{"formula": "a-As₀.₄₅Se₀.₂₇Te₀.₂₃Ge₀.₀₅", "xc": "ML-r²SCAN+rVV10", "remark": "a learned potential made the glass", "Young's modulus (Y) [GPa]": 18.2}
{"formula": "orthorhombic CdV₂O₆ (cadmium metavanadate)", "sg": "Pbcn, orthorhombic", "xc": "ML-r2SCAN", "B_0 [GPa]": 141}
{"formula": "CuAl/AlGaAs₂ (110) Schottky junction", "xc": "ML-r²SCAN with HSE06 band edges", "remark": "this method failed a lab check", "n-type Schottky barrier [eV]": 0.89}
{"formula": "monoclinic Bi₃YSe₄O₂", "sg": "Cc, monoclinic", "case": "Nd substituting for Bi", "xc": "an ML model of the study of a defect (r²SCAN, against HSE06's band edges)", "remark": "further charges may be stable", "defect formation energy at mid-gap under the most favorable growth conditions [eV]": 0.52}
{"formula": "Cs2SiTeSeS", "sg": "C2/m", "xc": "ML-r²SCAN+rVV10", "conduction-band effective mass [m_e]": 1.29}
{"formula": "P6₃/mmc WS₂ (0001) with a Fm3̄m K₂SnCl₆ (110) overlayer", "xc": "ML-r²SCAN+rVV10 with HSE06 band edges", "VBO (K₂SnCl₆ relative to WS₂) [eV]": -2.98}
{"formula": "amorphous Si50Al37Mg13 oxide", "xc": "ML-HSE06", "remark": "a learned potential made the glass", "estimated band gap including tail states [eV]": 5.57}
{"formula": "monoclinic Ge₂MoO₅", "sg": "P2₁/c, monoclinic", "case": "(011) surface plane, from the bulk band edges", "xc": "ML-r²SCAN+rVV10", "ionisation energy [eV]": 6.54}
{"formula": "monoclinic OsTlH₂Br₈", "sg": "C2/m, monoclinic", "xc": "ML-r²SCAN+rVV10", "m_h* [m_e]": 1.44}
{"formula": "hexagonal CuZr₂N", "sg": "P6₃/mmc, hexagonal", "case": "(101̄0) surface plane", "xc": "an ML model of the study of adsorption in HSE06 (starting from r²SCAN's structures)", "energy of chlorine adsorption with the Heyd–Scuseria–Ernzerhof (HSE06) functional [eV]": -2.70}
{"formula": "a-Hf₀.₇₉Ti₀.₁₄Ta₀.₀₄Ba₀.₀₃Ox", "xc": "ML-r²SCAN with HSE06's shift", "remark": "a learned potential made the glass; this method failed a lab check", "estimated Tauc bandgap E_g [eV]": 4.40}
{"formula": "trigonal AcSiBO₅", "sg": "P3₁21, trigonal", "xc": "ML-r²SCAN+rVV10", "estimated VBM–CBM gap [eV]": 5.87}